Estimates, from a fitted model

For each compound: ML-estimated zero-frequency dielectric constant; ML-estimated Debye temperature Θ_D [K]; ML-estimated E_g [electron volts]; ML-estimated bulk modulus [GPa]
Sr6Gd2Ir4O17 16.2, 330, 0.77, 147
CsIn0.41Te1.59O6 10.8, 320, 2.50, 81
Li2CaZrO4 15.9, 600, 5.82, 101
Nd2Sb2Br2O7 12.7, 310, 3.39, 81
Y0.43Bi0.57PO4 17.3, 400, 4.36, 88
Tb2GeSeO4 (Pbcm) 14.7, 360, 2.92, 118
SVO3 8.3, 410, 2.04, 48.3
DyNiRuO6 20.8, 450, 0.41, 154
GeSb2O6 18.2, 420, 3.15, 120
Cs2WO0.9Cl5.1 6.5, 130, 1.22, 13.1
Ca3PbPt2O6 18.6, 320, 1.44, 110
Ba2Nd2Mg2Si4O15 11.4, 470, 6.48, 104
SrTb2NiO5 20.0, 380, 2.44, 140
Ge3(TbO3)4 10.7, 400, 5.11, 125
ScTiNbO6 37.7, 610, 3.62, 177
AgNdO4Ti 38.8, 390, 3.07, 131
Ba2Mg0.95Cd0.05MoO6 20.7, 460, 2.72, 130
LiDyAs2H2CO7 8.0, 340, 4.89, 54
Ba3N0.94O0.04Bi0.94Au0.06 31.4, 150, 0.83, 31.6
Ba3NiO4 19.8, 280, 2.28, 77
CoMnO6Pr2 18.1, 410, 1.22, 161
GdHoTa2TiO10 23.2, 420, 4.09, 170
Cs2Sb2Cu3Si5O17 6.6, 370, 2.91, 64
Ba4GdB3O10 11.8, 340, 5.44, 82
SrLaCO4 14.0, 380, 5.41, 86
Sc1.25Yb0.75Si2O7 9.6, 580, 4.12, 160
BaH2C6SO4 5.6, 270, 3.38, 24.7
Bi0.42Y0.58PO4 15.6, 420, 4.51, 95
Ba0.61Sr0.39TiO3 602, 450, 3.38, 138
LiBrO3 6.6, 320, 5.66, 30.4
CaNiSeO 14.7, 270, 1.08, 60
Ba0.93Ca0.07SnO3 20.3, 520, 3.43, 169